At the ML-DFT-r2SCAN level, TaVCo$_{2}$Si$_{2}$ (space group No. 31) shows a bulk modulus of 228 GPa.
According to ML-r2SCAN+rVV10 with HSE06 band edges, Ti$_{\mathrm{Te}}$ in CsScTeSe (space group No. 164) (under the most favorable growth conditions for the defect) (remark: further charges may be stable) has a formation energy with Fermi level in mid gap of 2.04 eV.
According to an ML model of a dielectric-dependent hybrid + spin-orbit coupling, the Sr$_{0.5}$Ca$_{0.5}$TiO$_{3}$/sodium antimonate heterojunction (substrate: KTa$_{0.75}$Sb$_{0.25}$O$_{3}$(001)) (remark: this method failed a lab check) has a hole barrier from the first layer into the second of 0.85 eV.
According to ML-DFT-r2SCAN, Ce$_{4}$Co$_{2}$AuS$_{14}$ (space group No. 187) has a formation energy of -1.23 eV/atom.
At the ML-DFT-r2SCAN level, crystalline Hf3AlC4 on amorphous Al2O3 (remark: a learned potential made the glass; this method failed a lab check) shows an effective work function of 3.65 eV.
At the ML-r2SCAN+rVV10 with HSE06 band edges level, the 1L WSSe (S side down)/thallium(0001) interface (remark: this method failed a lab check) shows an electron barrier of 0.21 eV.
At the ML-DFT-r2SCAN level, Sr2CaS2O (space group P-3) (at 300 K) shows an isotopically pure lattice thermal conductivity of 3.9 W/(m K).
At the ML-r2SCAN+rVV10 level, a nickel carbide (10$\bar{1}$4)/rhombohedral alumina(0001) junction (remark: this method failed a lab check) shows a work of separation of 2.00 J/m².
At the ML-r2SCAN+rVV10 level, Sb$_{23}$Te$_{62}$Se$_{15}$ glass (remark: a learned potential made the glass) shows a density of 5.72 g/cm³.
At the ML-DFT-HSE06 level, CuAlSnS$_{4}$ (space group No. 82) shows an electronic permittivity of 5.83.
At the ML-DD-RSH-CAM level, As on O's site in Ag32O16N15HS8 (space group P1) (remark: further charges may be stable) shows a transition level above valence band (0/-1) of 1.27 eV.
At the ML-r2SCAN+rVV10 level, chlorobenzoic acid (space group No. 4) shows a shear modulus of 6.0 GPa.
At the ML-r2SCAN+rVV10 with HSE06 band edges level, Li on Sr's site in Sr6SeS5 (space group C2/m) (in the growth that favours it most) (remark: further charges may be stable) shows a formation energy with Fermi level in mid gap of 0.46 eV.
According to an ML model of a dielectric-dependent hybrid + spin-orbit coupling, the BaHf$_{0.75}$Ti$_{0.25}$O$_{3}$/LaAl$_{0.25}$Sc$_{0.75}$O$_{3}$ heterojunction (substrate: PrScO$_{3}$(001)) (remark: this method failed a lab check) has a hole barrier from the first layer into the second of -0.22 eV.
According to ML-DFT-PBEsol, a (010)-oriented Ti$_{2}$GaCo$_{4}$Si surface (space group No. 65) has a work function of 4.47 eV.
At the ML-DFT-r2SCAN level, the (100) surface of YPd15Sn4 (space group P4/mmm) shows a work function of 4.37 eV.